{"formula": "Y4Mn3Co3Al2", "sg": "C2/m", "xc": "ML-r2SCAN", "stiffness coefficient c11 [GPa]": 131}